Crystal	Space group	Theory	Direction-averaged coefficient of linear thermal expansion (CLTE) at 300 K [10⁻⁶/K]
Nb₂S₅	#15	ML-r2SCAN meta-GGA	11